Machine-learning estimates for known or invented materials

At the ML-r²SCAN level, Y25Al2Sn3Pd20 in P3m1, trigonal shows an imaginary part of the dielectric constant due to interband transitions at 0.5 eV of 79.
At the ML-r2SCAN+rVV10 level, P6_3/mmc Hf(0001)/P2_1/c LaTaO4(100) shows a shortest interatomic distance across the interface of 2.1 Å.
According to ML-r²SCAN, K2SrTaO4F in Pnma, orthorhombic has a r²SCAN energy gap without spin-orbit interaction of 4.7 eV.
According to ML-r²SCAN, Lu4CuIr12 in Im-3m, cubic has an imaginary part of the dielectric constant due to interband transitions at 1.25 eV of 49.
According to ML-r²SCAN, Hf8C5N3 in R-3m, rhombohedral has a single-crystal elastic constant C13 of 134 GPa.
According to ML-r²SCAN, In3MnSi2 in Cmmm, orthorhombic has an imaginary part of the dielectric constant due to interband transitions at 2 eV of 29.
At the ML-r2SCAN+rVV10 shifted to the HSE06 gap level, Si30H48O2 in R3m shows a real part of the complex refractive index at 589 nm of 2.0.
At the ML-r2SCAN+U level, Li2MnCeO4 in I-4m2 shows a m_e* (∥ ab) of 20 m_e.